Estimates, from a fitted model

Columns: ML-estimated highest optical mode frequency [cm⁻¹]; ML-estimated enthalpy of formation [eV/atom]; ML-estimated bulk modulus B [GPa]
RbK₂YCl₆ | 290 -2.4 16.4
Ba₂Tb₂Ga₄GeO₁₃ | 831 -2.8 115
La2Ga4O9 | 786 -2.8 135
SrCa2SO6 (space group Fm-3m) | 1055 -2.8 92
Ag2SiF6 | 777 -2.4 45.1
K6In2Ru3N6O27 | 1371 -1.1 31.3
PV₃ | 448 -0.70 204
K₂PtN₂ | 1042 -0.20 38.2
CaIr₀.₃₃Rh₀.₆₇O₃ | 681 -2.0 161
ordered ZnPSe₂.₅S₀.₅ | 523 -0.45 33.6
Y₂Mn₂Ir₂S₉ | 364 -1.2 83
ZnCSeO₃F₃ | 1404 -1.6 25.6
Ba12Si7 | 254 -0.42 26.5
CsC₂Pt | 2113 0.01 38.9
H₂(N₃)I | 3308 0.27 9.9
LiBr₀.₉Cl₀.₁ | 202 -1.8 27.3